Ga₂Nb₂Y in #139; ML-r2SCAN; rigidity modulus 46.8 GPa
Hf₃Ca₂Se₈ in #55; ML-r2SCAN; rigidity modulus 20.1 GPa
Ta4Re3Te8OsRh4 in Cm; ML-r2SCAN; rigidity modulus 34.4 GPa
Au₉Ru₁₂Pd₆Mn₈Mg₅ in #123; ML-r2SCAN; rigidity modulus 63 GPa
NaBiS2 in C2/c; ML-r2SCAN+rVV10; rigidity modulus 22.3 GPa
LuNaO₂ in #166; ML-r2SCAN; rigidity modulus 65 GPa
Zn₆Mg₆LaCa₂ in #147; ML-r2SCAN; rigidity modulus 21.2 GPa
Li2P2S6 in P21/c; ML-r2SCAN+rVV10; rigidity modulus 10.3 GPa
SnHg₄MgO₇ in #186; ML-r2SCAN+rVV10; rigidity modulus 21.0 GPa
NbBr4 in C2/m; ML-r2SCAN+rVV10; rigidity modulus 10.6 GPa
Y₂SiSe in #141; ML-r2SCAN; rigidity modulus 50 GPa
Ni₁₇NbCa in #160; ML-r2SCAN; rigidity modulus 86 GPa
AuMo₆Cr₇Zn₃Sr in #143; ML-r2SCAN; rigidity modulus 57 GPa
Ca3VGa5 in I4/mcm; ML-r2SCAN; rigidity modulus 36.9 GPa
Ga₇Nb₄C₃N₂ in #36; ML-PBEsol; rigidity modulus 95 GPa
In₃AsS₇ in #1; ML-r2SCAN+rVV10; rigidity modulus 12.8 GPa